Estimates only: a machine-learned model predicted what each named method would give, and no value below is a calculation or measurement. Some random noise has been added.

We report the ML-predicted HSE06 binding energy of the added interstitial for the W_i defect bound to the dopant-decorated vacancy Si4V in germanium (remark: all defects neutral) as about 4.2 eV.
Going by ML-predicted r2SCAN+rVV10, the relaxed separation work for the Pt(111)/Ni2B(101) (CuAl2 structure) junction incorporating N at a coverage of 0.36 ML (remark: this method has passed no lab check, and failed one on pairs that react) should be about 2.95 J/m².
Density functional theory with ML-predicted r2SCAN puts the bulk-to-interface segregation energy for an interface between YSe and Si(001) containing substitutional Sb on the Si site (remark: an idealized interface) at -1.28 eV.
System: Ga on the Si sublattice where Bi meets Si(001) (remark: an idealized interface); functional: ML-predicted r2SCAN; segregation energy (negative when the best interface site is more stable than a site inside the semiconductor): about -0.53 eV.
For a complex of the Cl interstitial and an interstitial Zr atom at nearest-neighbour separation in zinc-blende ZnSe, we find the ML-predicted HSE06 binding energy (cost of moving the two defects far apart, all species neutral) to be about 2.7 eV.
